Machine-learning estimates, not calculations

When Ni substituting C and migrating via a C vacancy in charge state +2 in SiC (P63mc) (4H) is calculated with ML-HSE06, the activation energy for migration is 5.3 eV.
We ran estimated HSE06 on the W_Hf-W_Hf complex in monoclinic HfO2 (P21/c) (remark: shallow levels aren't counted) and found that its CBM-referenced depth of ε(-1/-2) is 0.64 eV.